The numbers that follow are not calculations or measurements: all are machine-learned estimates of what the specified method would give. Some random noise has been added.

In ML-r2SCAN, the interface segregation energy (lowest-energy interface site minus semiconductor bulk site) associated with the SrGe (relaxed from COD 2311053)/Si(110) interface with one Sb atom in place of a host Si atom (remark: an idealized interface) is about -1.4 eV.
The ML-r2SCAN+rVV10 prediction for the relaxed adhesion energy (work per area to split the interface, minimized over which surface keeps the impurity) of the Bi(0001)/anti-rutile-type Ti2N(111) stack with H at a coverage of 2.12 ML between the layers (remark: this method has passed no lab check, and failed one on pairs that react) is 0.4 J/m².
In this work, the dopant segregation energy for interstitial Cr at the interface that SiGe(110) forms with TaB2 (AlB2 type) (remark: an idealized interface) at the ML-r2SCAN level is about -1.9 eV.
If ML-r2SCAN is used for the Ru(0001)/Ni2B(101) (CuAl2 structure) interface after the addition of 8.6 atoms/nm² of C (remark: not checked against measurements), the resulting work of separation after relaxation is about 3.7 J/m2.
The value we adopt for the ML-r2SCAN interfacial segregation energy (energy at the preferred interface site, taking the semiconductor interior as zero) of one Be atom in place of a host Ge atom at the interface that Ge(001) forms with Y5Si3 (Mn5Si3 type) (remark: an idealized interface) is -1.1 eV.
We consider one Ti atom in an interstitial position attached to the ZnV cluster in germanium (remark: all defects neutral), for which the ML-HSE06 interstitial trapping energy is 2.8 eV.
For monoclinic HfO2 with Bi at a site normally held by Hf sitting right next to Si at a site normally held by O, the ML-HSE06 binding energy (separated minus paired, all defects neutral) is 4.3 eV.
The ML-HSE06 attachment energy (one extra neutral interstitial joining a neutral cluster, positive if bound) for the vacancy-centred B3V cluster in Si with interstitial Co attached is 2.6 eV.
The ML-r2SCAN number for the segregation energy (minimum dopant energy over interface sites minus its energy within the semiconductor) of a single Mg atom replacing Si at the interface that Si(001) forms with amorphous Al2Hf2O7 (remark: an idealized interface; a learned potential made the glass) is -1.6 eV.
With exchange and correlation described by ML-HSE06, the defect binding energy (pair and separate parts all uncharged, positive means bound) for the first-neighbour pair formed by H on the O sublattice and the Nb_Ti substitutional defect in TiO2 (I41/amd) is 1.36 eV.
For the interfacial work of separation (both surfaces relaxed, impurity retained by the one that binds it more strongly) for the Sn(100)/molybdenum disilicide-type WSi2(001) stack with an amount of O equivalent to 0.67 ML between the layers (remark: not checked against measurements), the ML-r2SCAN value is 0.8 J/m2.
This section concerns an interstitial Hf atom bound to the Te3V complex in Si (Fd-3m) (remark: all defects neutral), whose binding energy of the added interstitial in ML-HSE06 is 1.24 eV.
The short answer is that the ML-r2SCAN interface segregation energy (referenced to the dopant inside the semiconductor, negative if the best interface site attracts it) for a single Li interstitial at the interface between IrGa and SiGe(110) (remark: an idealized interface) is about -0.8 eV.
For the F interstitial attached to the Ga3V complex in germanium, the neutral-interstitial binding energy at the ML-HSE06 level of theory is 2.7 eV.
